formula, space group, theory, result
RbAg5Se3, P4/nbm, ML-r²SCAN+rVV10, effective mass of holes 0.58 m_0
Hf2Ti7Zn14Te31, P4/mmm, ML-rev-vdW-DF2, formation energy -0.45 eV/atom